Estimates, from a fitted model

ML-estimated high-frequency dielectric constant
Fe0.1Al1.9O3 3.06
InAsS4 5.6
Mg2Fe12Pb2O22 5.7
KHg3IBr3 4.57
Zn0.97Co0.03O 3.78
KBeF3 (Pm-3m) 1.91
TbTmO3 3.89
Ge2S4Sb2Se 11.3
Al0.64In0.13B0.23N 4.42
CsCuGe2F11 1.92
CaMgCl4 2.71
Fe5Ag3TeS6O29 3.66
HfS1.3Se0.7 7.6
C3N3.68O0.32 3.24
SrPtO3 6.1
Al0.85In0.15N 4.44
LiHoI4 4.07
YbCd4SnP5 12.8
Gd3CCl5 5.3
ZrBr3.03I0.07 8.6
Tb0.7Eu0.3FeO3 5.3
CI3 5.2
SrNdGaS4 5.5
BaTeS4 5.6
TbGaO3 3.93
Lu4ZrSe4O4 6.5
Cu0.2Au0.8InSe2 (I-42d) 9.0
Gd2ZnO4 4.02
Mg2AlBr7 3.14
RbAs3 6.7
LaN0.846O0.094 8.7
RbAl0.8Fe0.2Mo2O8 3.27